These notes report only estimates from a machine-learned model of what the named methods would give, not calculations or measurements. Some random noise has been added.

When the Ta5Si3 (relaxed from COD 1528331)/SiGe(001) interface with interstitial Ag (remark: an idealized interface) is treated with surrogate r2SCAN, the dopant segregation energy (best interface site relative to the semiconductor interior, negative if the interface is preferred) is -2.6 eV.
For Sc5Sn3 (relaxed from COD 8104090) on Si(001) with an extra Co atom between lattice sites at the interface (remark: an idealized interface), we find the surrogate r2SCAN segregation energy per atom (most stable interface position minus a position inside the semiconductor) to be -2.2 eV.
Q: What is the surrogate HSE06 pair binding energy (energy of the isolated neutral defects minus that of the neutral pair) for one Co atom in place of a host Zn atom immediately neighbouring a vacancy on the Zn sublattice in ZnTe? A: 1.55 eV.
The surrogate HSE06 prediction for the defect-defect binding energy of the Li-on-Ge substitution and Ba occupying one Si site on neighbouring sites in SiGe (remark: all defects neutral) is about 3.2 eV.
System: the N_i defect placed at the Y2Au (relaxed from COD 2018284)-on-Ge(001) interface (remark: an idealized interface); functional: surrogate r2SCAN; segregation energy (negative when the best interface site is more stable than a site inside the semiconductor): -4.10 eV.
For the binding energy for La substituting for Ge paired with a vacant Si site at nearest-neighbour distance in SiGe, ordered as zinc blende (the real alloy is random) (remark: all defects neutral), the surrogate HSE06 value is about 3.09 eV.
Going by surrogate HSE06, the total binding energy for a complex of one vacancy and two In and two Ga on adjoining lattice sites in silicon (remark: all defects neutral) should be about 5.88 eV.
If surrogate HSE06 is used for interstitial Sc and a single Cr atom replacing Si on neighbouring sites in Si (Fd-3m), the resulting neutral-state binding energy is 2.1 eV.
In the case of the complex formed when an extra F atom between lattice sites joins a vacancy decorated with three As on adjacent substitutional sites in Ge (Fd-3m), the capture energy (drop in energy on adding one neutral interstitial to the neutral cluster) from surrogate HSE06 is 1.7 eV.
Density functional theory with surrogate HSE06 puts the binding energy of the added interstitial for one Zr atom in an interstitial position attached to the vacancy-dopant cluster InV in Ge (remark: all defects neutral) at 2.6 eV.
The work of separation (relaxed, with the impurity staying on whichever surface gives the lower energy) that surrogate r2SCAN+rVV10 assigns to Mo(110) on W2C(111) (ζ-Fe2N structure) with C at a coverage of 0.43 ML trapped beneath the film (remark: this method has passed no lab check, and failed one on pairs that react) is 4.7 J/m².
For Mo at an interstitial site and one Al atom in place of a host Ti atom in adjacent positions in the SrTiO3 lattice, the binding energy (cost of moving the two defects far apart, all species neutral) at the surrogate HSE06 level of theory is 3.7 eV.
